Estimates, from a fitted model

Furthermore, Zr0.26Ta0.74C0.94 exhibits an ML-estimated coefficient of linear thermal expansion of 7.1 ×10⁻⁶ K⁻¹.
Here we consider Ba2F, which has an ML-estimated coefficient of linear thermal expansion of 32 10⁻⁶/K.
BiS (Fm-3m, No. 225); ML-estimated linear thermal expansion coefficient; 21.9 ppm/°C